Crystal & Space group & System & Theory & Ionization potential [eV] \\
\hline
(102) AgGaS$_4$Zn$_2$ surface & #121 & from the bulk band edges & ML-HSE06 hybrid DFT & 6.59 \\
(10$\bar{2}$) Br$_6$K$_2$Ti surface & #14 & from the bulk band edges & ML-r2SCAN+rVV10 & 6.75 \\
CaAl2SiO6 & P2/c & (001) surface, from the bulk band edges & ML-HSE06 hybrid DFT & 8.13 \\
Al2BP3O12 & P2/m & (101) surface, from the bulk band edges & ML-HSE06 hybrid DFT & 9.72 \\
Ag3P11 & Cm & (111) surface, from the bulk band edges & ML-r2SCAN+rVV10 & 4.98 \\
(100) Hg$_2$S$_3$Zn surface & #36 & from the bulk band edges & ML-HSE06 hybrid DFT & 6.20 \\
Na3MgAlSnO6 & C2 & (20-1) surface, from the bulk band edges & ML-r2SCAN meta-GGA & 5.23 \\
CaS & F-43m & (110) surface, from the bulk band edges & ML-r2SCAN+rVV10 & 5.65 \\
ZrAsO4 & C2/m & (110) surface, from the bulk band edges & ML-r2SCAN+U & 7.10 \\
CsPbMoF6 & Imma & (211) surface, from the bulk band edges & ML-r2SCAN+U & 5.44 \\
(112) CaO$_5$SnTi surface & #12 & from the bulk band edges & ML-HSE06 hybrid DFT & 8.08 \\
(10$\bar{1}$0) MgMnTe$_2$ surface & #156 & from the bulk band edges & ML-HSE06 hybrid DFT & 6.38 \\